ML estimates for materials that may not exist (not simulated directly)

When amorphous Zr47Si34La19 is calculated with ML-r²SCAN (remark: a learned potential made the glass), the mean coordination is 12. When amorphous GaSiB (atomic ratio Ga:Si:B = 21:60:19) is calculated with ML-r²SCAN (remark: a learned potential made the glass), the mean coordination is 6. We ran ML-r²SCAN on FeTiAs glass (atomic ratio Fe:Ti:As = 68:19:13) (remark: a learned potential made the glass) and found that its mean coordination is 12. When amorphous GeAsSbTe (atomic ratio Ge:As:Sb:Te = 29:19:23:29) is calculated with ML-r2SCAN+rVV10 (remark: a learned potential made the glass), the mean coordination is 3. When amorphous AlGeS (atomic ratio Al:Ge:S = 12:36:52) is calculated with ML-r2SCAN+rVV10 (remark: a learned potential made the glass), the mean coordination is 3. When TiAuSi glass (atomic ratio Ti:Au:Si = 66:9:25) is calculated with ML-r²SCAN (remark: a learned potential made the glass), the mean coordination is 12. When amorphous InGaS (atomic ratio In:Ga:S = 23:17:60) is calculated with ML-r2SCAN+rVV10 (remark: a learned potential made the glass), the mean coordination is 4. When amorphous Ge14Ag9Te77 is calculated with ML-r2SCAN+rVV10 (remark: a learned potential made the glass), the mean coordination is 3. When amorphous GeSbSeS (atomic ratio Ge:Sb:Se:S = 10:55:3:32) is calculated with ML-r2SCAN+rVV10 (remark: a learned potential made the glass), the mean coordination is 3. When amorphous Ge22Sn6Se72 is calculated with ML-r2SCAN+rVV10 (remark: a learned potential made the glass), the mean coordination is 3. When amorphous Ge36S44Se20 is calculated with ML-r2SCAN+rVV10 (remark: a learned potential made the glass), the mean coordination is 3. When amorphous GeSeS (atomic ratio Ge:Se:S = 4:51:45) is calculated with ML-r2SCAN+rVV10 (remark: a learned potential made the glass), the mean coordination is 2.